Zn3Cu4 (I4/mmm), (114) surface by an ML model of the study of adsorption in HSE06 (starting from r2SCAN's structures) → HSE06 adsorption energy of CO -0.58 eV
intermetallic LaPt12Mn21Zn2 (R-3), (0001) facet by an ML model of the study of adsorption in HSE06+D4 (starting from r2SCAN's structures) → O* adsorption energy ΔE_ads (hybrid DFT, HSE06+D4) -0.78 eV
intermetallic PdAu3 (I4/mmm), (110) facet by ML-DFT (r2SCAN) → energy of adsorption of OH (r²SCAN meta-GGA) 0.98 eV
CsPd2As2 (cesium palladium arsenide) (Pnma), (001) facet by ML-RPBE → RPBE ΔE_ads(*O) 0.72 eV
Ti2NiSb3 (C2/m), (110) surface by ML-RPBE → RPBE ΔE_ads(*H) -0.29 eV
Hf2ZrO2 (R-3m), (11-20) surface by ML-RPBE → RPBE ΔE_ads(*H) -0.91 eV
MgAg5Sn (C2/c), (131) surface by ML-DFT (r2SCAN) → Ead of N using r²SCAN 1.15 eV
AuZnGa (Fddd), (101) surface by ML-RPBE → RPBE ΔE_ads(*H) 0.28 eV